Rough figures, taken from calculations and perturbed at random

[approximate HSE06] m-HfO₂, complex formed by In substituting for Hf and F substituting for O: ε(0/2-) − Ev = 5.47 eV
[approximate HSE06] GaN, complex formed by Li substituting for Ga and As substituting for N (remark: As_N–Li_Ga(+4) can rearrange into a lower defect; As_N–Li_Ga(+4) may not be converged; As_N–Li_Ga(+2) can rearrange into a lower defect; As_N–Li_Ga(+2) has rearranged away from the named sites; As_N–Li_Ga can rearrange into a lower defect; a lower state of As_N–Li_Ga(+4) may be missing): ε(4+/2+) − Ev = 0.66 eV
[approximate HSE06] 4H-SiC, complex formed by an interstitial H atom and P substituting for C: ε(2+/0) − Ev = 1.07 eV
[approximate HSE06] β-Si3N4 (P63/m), Ge on Si's site next to Ti on Si's site: ε(0/1-) − Ev = 3.41 eV
[approximate HSE06] corundum (Al₂O₃), complex formed by Ca substituting for Al and C substituting for Al (remark: C_Al–Ca_Al(-4) has rearranged away from the named sites; the host may rearrange around C_Al–Ca_Al(-4); C_Al–Ca_Al(-4) may not be converged; C_Al–Ca_Al(-6) can rearrange into a lower defect; C_Al–Ca_Al(-6) has rearranged away from the named sites; the host may rearrange around C_Al–Ca_Al(-6); C_Al–Ca_Al(-6) may not be converged): ε(4-/6-) − Ev = 6.89 eV
[approximate HSE06] C (Fd3̄m, No. 227), complex formed by a substitutional Sn atom and a substitutional Sn atom (remark: Sn_C–Sn_C(0) may not be converged; Sn_C–Sn_C(-2) may not be converged): ε(0/2-) − Ev = 4.4 eV